# Machine-learning estimates for possibly hypothetical materials

[ML-r2SCAN+rVV10] monoclinic C₁₄H₁₂BrNO₄ (C2): effective mass of electrons = 7.7 m0
[ML-DFT-r2SCAN] Pt2HfO6 (Cc): effective mass of electrons = 1.51 m0
[ML-DFT-r2SCAN] Sr3Ca3Ga4Si6O24 (Ia-3d): effective mass of electrons = 0.44 m0
[ML-r2SCAN+U+rVV10] trigonal Rb₂LiCrBr₆ (P3̄m1): effective mass of electrons = 2.9 m0
[ML-r2SCAN+rVV10] tetragonal Li₂MgGe₂S₈ (I4̄2m): effective mass of electrons = 1.13 m0
[ML-r2SCAN+rVV10] B2CP2O6Cl2·5H2O (P-1): effective mass of electrons = 3.0 m0
[ML-r2SCAN+rVV10] Cs3Na3At10Br16 (P-1): effective mass of electrons = 1.17 m0
[ML-r2SCAN+rVV10] triclinic C₈H₆N₆O₅ (P1̄): effective mass of electrons = 6.9 m0